These calculated values have been blurred a little, so none is exact

{"formula": "α-Al2O3", "case": "nearest-neighbour configuration of a single H interstitial and Y at a site normally held by Al", "xc": "approximate HSE06", "binding energy (positive if they attract) (Y_Al(0) + H_i(-1) → Y_Al–H_i(-1)) [eV]": 0.97}
{"formula": "wurtzite GaN", "case": "B_Ga-Mg_Ga complex", "xc": "approximate HSE06", "complex binding energy, B_Ga(0) + Mg_Ga(0) → B_Ga–Mg_Ga(0) [eV]": 0.58}
{"formula": "rutile TiO2", "sg": "P42/mnm", "case": "vacancy of O next to interstitial H", "xc": "approximate HSE06", "remark": "sensitive to the host's soft mode; the atom fills the vacancy", "binding energy of the pair in charge state +1 [eV]": 0.56}
{"formula": "α-quartz SiO2", "case": "nearest-neighbour pair of N at a site normally held by O and one Na atom in an interstitial position", "xc": "approximate HSE06", "complex binding energy for total charge +1 [eV]": 0}
{"formula": "monoclinic HfO2", "case": "S_O substitution next to tungsten on the hafnium site", "xc": "approximate HSE06", "remark": "S_O–W_Hf(+8) may not be converged; the host may rearrange around S_O–W_Hf(+8); the host may rearrange around S_O(+6); S_O(+6) may not be converged; a level of S_O–W_Hf may be missing", "complex binding energy, S_O(+6) + W_Hf(+2) → S_O–W_Hf(+8) [eV]": -2.78}
{"formula": "alpha-quartz GeO2", "sg": "P3121", "case": "Hf_Ge-Y_Ge pair", "xc": "approximate HSE06", "remark": "the host may rearrange around Hf_Ge–Y_Ge(+2); Y_Ge can rearrange into a lower defect; the host may rearrange around Y_Ge(+2); a lower state of Y_Ge(+2) may be missing", "pair binding energy (Hf_Ge(0) + Y_Ge(+2) → Hf_Ge–Y_Ge(+2)) [eV]": 0.31}
{"formula": "bulk 2H-WSe2", "case": "Nb_W-H_i complex", "xc": "approximate HSE06", "Fermi-level-dependent binding energy at mid-gap [eV]": 1.12}
{"formula": "diamond cubic Si", "case": "Al_Si-Si_i pair", "xc": "approximate HSE06", "remark": "Al_Si–Si_i(+1) has rearranged away from the named sites", "binding energy with pair and constituents neutral [eV]": 1.68}